# Properties predicted by machine learning

compound  method  interfacial energy [J/m2]
YAg/3C-SiC(100) contact  ML-r²SCAN  1.4
ScAs/O-terminated diamond(100) contact  ML-r²SCAN  -3.9
VIr$_3$/SiGe(100) contact  ML-r²SCAN  0.2
HfRh$_3$/InGaP$_2$(001) contact  ML-r²SCAN  -0.2
Mo$_3$S$_4$/GaAs(100) contact  ML-r²SCAN  0.7
TiCu$_2$Al/BAs(001) contact  ML-r²SCAN  1.1
RhGa/Si(100) contact  ML-r²SCAN  0.4
HfSi/GaN(000$\bar{1}$) contact  ML-r²SCAN  0.5